Machine-learning estimates, not calculations

P63/mcm Zr5Al3C(10-10) on I4/mmm TiAl3(001) / estimated r2SCAN+rVV10 / work of separation: 3.4 J/m²